Estimated by a model fitted to DFT

Crystal; Functional; Remark; Interfacial work of separation [J/m²]
I4/mcm Zr2Ni(110) on P63/mmc Ru(0001); ML-estimated r2SCAN+rVV10; -; 4.87
Pm3̄m FeCo(110) on top of I4̄2d ZnSnAs₂(110); ML-estimated r2SCAN+rVV10; this method failed a lab check: work of separation; 2.5
I4̄ ZnGa₂Te₄(100) on top of P6₃cm YInO₃(101̄0); ML-estimated r2SCAN+rVV10; -; 0.37
La(111) bonded to IrO₂(101) (rutile structure); ML-estimated r2SCAN+rVV10; this method has passed no lab check, and failed one on pairs that react; 5.14
P-31m CaSb2O6(11-20) on Pna21 BeSiN2(010); ML-estimated r2SCAN+rVV10; -; 3.18
Pm3̄m Sr₃SnO(100) on top of I4/mmm Na₂HgO₂(001); ML-estimated r2SCAN+rVV10; this method failed a lab check: work of separation; 0.94
Pm3̄m CoAl(110) on top of Pm3̄m PaIr₃(110); ML-estimated r2SCAN+rVV10; -; 5.04
Pm3̄m Fe₄N(100) on top of I4/mmm K₂HgO₂(001); ML-estimated r2SCAN+rVV10; this method failed a lab check: work of separation; 2.07
C2/m Ni₃Sn₄(201̄) on top of P3̄m1 La₂O₃(011̄1); ML-estimated r2SCAN+rVV10; this method failed a lab check: work of separation; 1.37
Pm3̄m FeNi₃(110) on top of R3̄m PdCoO₂(011̄2); ML-estimated r2SCAN+rVV10; -; 2.88
P6/mmm LaZn5(0001) on P4/mmm CoPt(001); ML-estimated r2SCAN+rVV10; -; 4.08
C2/m Pt₃Si(110) on top of P6₃/mmc Tc(0001); ML-estimated r2SCAN+rVV10; -; 4.69
Fm3̄m NdTe(100) on top of 6H SiC(0001)B; ML-estimated r2SCAN+rVV10; this method failed a lab check: work of separation; 2.53
P6₃/mmc Mg(0001) on top of Fm3̄m YP(100); ML-estimated r2SCAN+rVV10; -; 0.92
P6/mmm LaZn₅(0001) on top of Pm3̄m ZrRu(111); ML-estimated r2SCAN+rVV10; -; 3.73
Pm3̄m CoAl(110) on top of Fm3̄m Rb₂SnCl₆(110); ML-estimated r2SCAN+rVV10; this method failed a lab check: work of separation; 0.79
Pm-3m ScPt(111) on Fm-3m PtIn2(111); ML-estimated r2SCAN+rVV10; -; 2.58
Fm3̄m LiH(100) on top of P31c Ge₃N₄(101̄0); ML-estimated r2SCAN+rVV10; -; 1.59
I4̄2d ZnGeP₂(110) on top of F4̄3m ScPtSb(110); ML-estimated r2SCAN+rVV10; -; 1.52
P6̄m2 MoC(101̄0) on top of Pm3̄m HfRu(110); ML-estimated r2SCAN+rVV10; -; 5.14
P6₃/mmc RhTe(101̄0) on top of P4/nmm SrHCl(001); ML-estimated r2SCAN+rVV10; this method failed a lab check: work of separation; 0.18
P63/mmc Pt2B(0001) on I4/m Zr5Te4(110); ML-estimated r2SCAN+rVV10; -; 2.19
Fd3̄m ZnFe₂O₄(110) on top of Fm3̄m BaTe(100); ML-estimated r2SCAN+rVV10; -; 1.04
P2₁/c MoO₂(010) on top of Cmcm ScSi(010); ML-estimated r2SCAN+rVV10; -; 2.3